# Estimates from a network trained on simulations for real and hypothetical materials (not simulated directly)

Crystal; Space group; Case; Method; Remark; Result
Sc₅Si₃ on AlAs(110); -; -; ML-r2SCAN meta-GGA; -; specific interfacial energy 0.0 J/m²
Ia-3 Ho2O3(100) on Fm-3m CeO2(110); -; -; ML-r2SCAN+rVV10 with HSE06 band edges; 4f levels left out; valence band lineup (Ho₂O₃ measured from CeO₂) 0.1 eV
CaFeO₅Ta; #15; (110)-oriented surface, from the bulk band edges; ML-r2SCAN meta-GGA; -; VBM depth below vacuum 6.5 eV
Co₃O₇Sr; #148; -; ML-r2SCAN+U; without LO-TO splitting; highest Γ-point phonon frequency 686 cm^-1